These calculated values have been blurred a little, so none is exact

β-silicon nitride, Al_{Si}–Hf_{Si} center | approximate HSE06 | binding energy of the complex for (Al_{Si}–Hf_{Si})[-] from Al_{Si}[-] + Hf_{Si}[0] (energy released on pairing) -0.26 eV
aluminum nitride (AlN), Si_{Al}–v_{N} center | approximate HSE06 (remark: Si_Al–v_N(-4) may not be converged) | trap level Et − Ev (3-/4-) 6.07 eV
wurtzite GaN in P63mc, Sn on Ga's site next to a vacancy of Ga | approximate HSE06 | binding energy of the complex for (Sn_{Ga}–v_{Ga})[-] from Sn_{Ga}[+] + v_{Ga}[2-] (energy released on pairing) 1.53 eV
rhombohedral LaAlO3 in R-3c, N on O's site next to Si on Al's site | approximate HSE06 | binding energy of the complex for (N_{O}–Si_{Al})[4+] from N_{O}[3+] + Si_{Al}[+] (energy released on pairing) -0.05 eV
bixbyite indium(III) oxide in #206, C_{O}–Si_{In} center | approximate HSE06 (remark: C_O–Si_In(+3) has rearranged away from the named sites) | binding energy of the complex for neutral defects (energy released on pairing) 1.64 eV
β-gallium(III) oxide, C_{O}–Fe_{Ga} center | approximate HSE06 | binding energy of the complex for (C_{O}–Fe_{Ga})[+] from C_{O}[+] + Fe_{Ga}[0] (energy released on pairing) 0.57 eV
m-zirconium dioxide, Sr_{Zr}–H_{i} center | approximate HSE06 (remark: the host may rearrange around Sr_Zr–H_i(+1); the host may rearrange around Sr_Zr(0)) | binding energy of the complex for (Sr_{Zr}–H_{i})[+] from Sr_{Zr}[0] + H_{i}[+] (energy released on pairing) 0.58 eV
C-type scandia, Zr_{Sc}–Zr_{Sc} center | approximate HSE06 | binding energy of the complex for (Zr_{Sc}–Zr_{Sc})[2-] from Zr_{Sc}[-] + Zr_{Sc}[-] (energy released on pairing) -0.52 eV
zincblende Si0.5Ge0.5, Ga_{Si}–F_{i} center, ordered alloy | approximate HSE06 (remark: Ga_Si–F_i(0) can rearrange into a lower defect; Ga_Si–F_i can rearrange into a lower defect) | trap level Et − Ev (0/2-) 0.82 eV
germanium (Ge), vacancy-mediated N diffusion on the Ge sublattice, -2 charge state, unpaired electrons: 1 | approximate HSE06 (remark: The search reached its limit of time before it had tried every likely hop, so a lower path is likelier than usual; r2SCAN's barrier changed by +0.30 eV from the smaller supercell to the larger, so it may not be converged in the cell's size; At the lowest form or the saddle a carrier is only weakly bound, and spreads over much of the supercell) | three-dimensional migration energy 2.57 eV
α-quartz silicon dioxide in #154, N_{O}–H_{i} center | approximate HSE06 (remark: N_O–H_i(-2) is lower with its parts further apart) | binding energy of the complex for (N_{O}–H_{i})[2-] from N_{O}[-] + H_{i}[-] (energy released on pairing) -0.7 eV
silicon (Si), P_{Si}–Ni_{i} center | approximate HSE06 | binding energy of the complex for EF at midgap (energy released on pairing) 0.15 eV